LaYAl$_{2}$O$_{6}$(0 1 $\bar{1}$) surface in P$\bar{1}$, triclinic was studied in ML-r2SCAN meta-GGA, where its E$_{surf}$ equals 1.37 J/m^2.
K$_{4}$Cr$_{2}$S$_{7}$ in C2, monoclinic was studied in ML-HSE06 hybrid DFT, where its predicted electronic band gap equals 1.12 eV.
Pd$_{3}$Te$_{2}$Se$_{2}$ in R$\bar{3}$m, rhombohedral was studied in ML-DFT (PBEsol), where its formation energy from the elements equals -0.33 eV/atom.
Within ML-r²SCAN+rVV10, two-layer TaTe$_{2}$ (remark: this method failed a lab check) is found to have an energy per unit area required to separate the layers of 0.413 J/m^2.
Within ML-r2SCAN meta-GGA, Ta8C3NSe4 in R-3m is found to have a plasma frequency of 3.95 eV.
melt-quenched amorphous Co$_{0.58}$B$_{0.29}$Hf$_{0.13}$ was studied in ML-r2SCAN meta-GGA (remark: a learned potential made the glass), where its formation energy E$_{f}$ equals -0.17 eV/atom.
Y$_{2}$ZrS$_{3}$ in C2/m, monoclinic was studied in ML-r2SCAN meta-GGA, where its shear modulus equals 51 GPa.
Ca$_{2}$InWO$_{6}$(0 1 0) surface in P2$_{1}$/c, monoclinic (from the bulk band edges) was studied in ML-r²SCAN+U, where its ionisation energy equals 4.50 eV.
The point defect Se$_\text{S}$ in Sb$_{2}$AsS$_{2}$ in C2/m, monoclinic (in the growth regime where the defect forms most readily) was studied in ML-r²SCAN+rVV10 with HSE06 band edges (remark: further charges may be stable), where its formation energy (E$_{F}$ = E$_{g}$/2) equals -0.01 eV.
Within ML-HSE06+D3, Mn$_{2}$CuTe$_{4}$ in Cmmm, orthorhombic is found to have a formation energy from the elements of -0.32 eV/atom.
Tm2TeSeS6F2 in P21/m was studied in ML-HSE06 hybrid DFT, where its high-frequency relative permittivity equals 5.54.
glassy C$_{0.58}$Ga$_{0.42}$ (2.778 g/cc) was studied in ML-r²SCAN+rVV10 (remark: a learned potential made the glass), where its formation energy E$_{f}$ equals 0.35 eV/atom.
The point defect Na$_\text{i}$ in CdTe in F$\bar{4}$3m, cubic was studied in an ML model of the study of a defect (r²SCAN, against HSE06's band edges) (remark: further charges may be stable), where its defect formation enthalpy at mid-gap E$_{F}$ under the growth conditions most favourable to the defect equals 0.11 eV.
Mn3RhS6 in R-3 was studied in ML-r2SCAN meta-GGA, where its predicted electronic band gap equals 0.00 eV.
Within ML-r²SCAN+rVV10, K$_{2}$Li$_{2}$TiTe$_{4}$ in C2/m, monoclinic is found to have a conduction-band effective mass of 1.11 m_0.
KNa$_{5}$H$_{6}$ in P4/nmm, tetragonal was studied in ML-r²SCAN+rVV10, where its formation energy from the elements equals -0.27 eV/atom.